All results below come from a machine-learned surrogate that estimates what the named method would give; none is a calculation or measurement. Some random noise has been added.

The ML-estimated DFT-r2SCAN interface segregation energy (referenced to the dopant inside the semiconductor, negative if the best interface site attracts it) for the strontium/silicon(111) heterointerface hosting a single carbon atom replacing Si (remark: an idealized interface) is -0.62 eV.
Evaluating the best-site segregation energy for the YGe (CrB type)/SiGe(001) heterointerface hosting scandium at an interstitial site (remark: an idealized interface) with ML-estimated DFT-r2SCAN gives about -2.1 eV.
Note that the ML-estimated DFT-r2SCAN interface segregation energy for an interstitial silver atom where palladium monosilicide meets silicon(110) (remark: an idealized interface) is -1.94 eV.
Turning to the indium-on-Si substitution at the ytterbium/silicon(110) interface (remark: an idealized interface), the ML-estimated DFT-r2SCAN segregation energy (minimum dopant energy over interface sites minus its energy within the semiconductor) amounts to -1.5 eV.
For a system consisting of the tantalum nitride/germanium(111) interface with a substitutional silicon atom (remark: an idealized interface), the ML-estimated DFT-r2SCAN interface segregation energy (referenced to the dopant inside the semiconductor, negative if the best interface site attracts it) is -0.3 eV.
